ML-r2SCAN+rVV10 with HSE06 band edges predicts that ZnO<sub>2</sub>H<sub>2</sub>(001) contacted by CuAl<sub>2</sub>(110) (remark: this method failed a lab check) has a Schottky barrier Φ<sub>n</sub> of 0.79 eV. ML-r²SCAN gives amorphous SiO2/HfO2 with an oxide layer of Pb (remark: a learned potential made the glass; this method failed a lab check; the HfO2 is largely crystalline) a threshold-voltage change (ΔV<sub>TH</sub>) of -0.914 V. ML-r2SCAN+rVV10 gives Cs<sub>2</sub>CdSnCl<sub>6</sub> (space group Fm-3m) a conduction-band effective mass of 0.35 m₀. ML-HSE gives a (001) slab of Ti<sub>3</sub>Bi<sub>2</sub>P<sub>2</sub>O<sub>14</sub> (space group Pm) (from the bulk band edges) a VBM depth below vacuum of 7.35 eV. ML-r²SCAN predicts that a pair of W_Ba and Ba_W antisite defects in BaW<sub>6</sub>N<sub>9</sub> (space group P-62m) (charge: 0) has an E<sub>f</sub> (close antisite pair) of 8.17 eV. ML-r2SCAN with hybrid band edges gives amorphous Tb<sub>0.9</sub>Si<sub>0.1</sub>O<sub>1.55</sub> on a GaN substrate (remark: a learned potential made the glass; this method failed a lab check; 4f levels left out) a conduction band offset E<sub>c</sub>(Tb<sub>0.9</sub>Si<sub>0.1</sub>O<sub>1.55</sub>) − E<sub>c</sub>(GaN) of 1.63 eV. ML-r²SCAN gives a (112) slab of ordered Ti<sub>0.25</sub>Hf<sub>0.75</sub> (space group I4/mmm) a DFT-r2SCAN CO adsorption energy of -3.63 eV. ML-HSE06 with spin–orbit coupling gives In0.1875Ga0.8125Sb/InAs on GaSb(001) (remark: this method failed a lab check) a valence band offset E<sub>v</sub>(In<sub>0.1875</sub>Ga<sub>0.8125</sub>Sb) − E<sub>v</sub>(InAs) of 0.64 eV. ML-r2SCAN+rVV10 gives La<sub>7</sub>BiTe<sub>12</sub> (space group R-3) a shear elastic modulus of 13.1 GPa. ML-r2SCAN+rVV10 predicts that Im-3m Li(100) on Fm-3m MgO(100), fit 2 (remark: this method failed a lab check) has a work of separation of 0.53 J m⁻². ML-r²SCAN predicts that amorphous Ga43Y40Zr17 oxide (remark: a learned potential made the glass) has a total dielectric constant (electronic + ionic) of 16.6. ML-r2SCAN+rVV10 predicts that P63/mmc Nb2GaC(0001) on R3c BiFeO3(11-20) (remark: this method failed a lab check) has a work of separation of 4.02 J m⁻². ML-r²SCAN predicts that a (11-20) slab of Nb<sub>6</sub>Al<sub>4</sub>Fe<sub>14</sub>Co<sub>2</sub>OsPt (space group P3m1) has a γ<sub>surf</sub> of 2.52 J m⁻². ML-r2SCAN+rVV10 with HSE06 band edges gives BiGaO<sub>3</sub>(100) grown on CaPtF<sub>6</sub>(10-11) a valence band offset E<sub>v</sub>(BiGaO<sub>3</sub>) − E<sub>v</sub>(CaPtF<sub>6</sub>) of 1.71 eV. ML-HSE predicts that Mg replacing Cd in ordered CdTe<sub>0.2</sub>S<sub>0.8</sub> (space group I-4m2) (remark: further charges may be stable) has a (+/0) defect level above the top of the valence band of 0.01 eV. ML-r2SCAN+rVV10 with HSE06 band edges gives ML h-BN on a NiAl(110) electrode (remark: this method failed a lab check) a Schottky barrier Φ<sub>n</sub> of 3.43 eV. ML-r²SCAN gives Sr<sub>5</sub>MgAl<sub>2</sub>O<sub>8</sub>F<sub>2</sub> (space group Fmm2) a static k value of 15.7. ML-r²SCAN gives Sn<sub>5</sub>H<sub>32</sub>C<sub>5</sub>S<sub>16</sub>O<sub>16</sub> (space group P2<sub>1</sub>) a clamped-ion dielectric permittivity ε(∞) of 3.21. an ML model of a dielectric-dependent hybrid with spin–orbit coupling gives CaSn0.25Ti0.75O3/PbTiO3 on SrTiO3(001) (remark: this method failed a lab check) a conduction band offset E<sub>c</sub>(PbTiO<sub>3</sub>) − E<sub>c</sub>(CaSn<sub>0.25</sub>Ti<sub>0.75</sub>O<sub>3</sub>) of -0.42 eV. ML-HSE predicts that magnesium iodate (space group P2<sub>1</sub>) has an estimated band gap of 5.08 eV. ML-r2SCAN+U+rVV10 gives potassium hexafluorovanadate(V) (space group Pna2<sub>1</sub>) a heat of formation of -2.96 eV/atom. an ML model of a learned potential predicts that a-(Al<sub>2</sub>O<sub>3</sub>)<sub>0.354</sub>(La<sub>2</sub>O<sub>3</sub>)<sub>0.345</sub>(SiO<sub>2</sub>)<sub>0.23</sub>(Y<sub>2</sub>O<sub>3</sub>)<sub>0.071</sub> has a density ρ of 4.56 g/cm3. ML-r²SCAN predicts that Ba<sub>8</sub>Al<sub>3</sub>InSnC<sub>3</sub> (space group Pmm2) has a heat of formation of -0.26 eV/atom. ML-r2SCAN+rVV10 gives K<sub>2</sub>SnSe<sub>5</sub> (space group P2<sub>1</sub>/c) a hole effective mass of 3.07 m₀.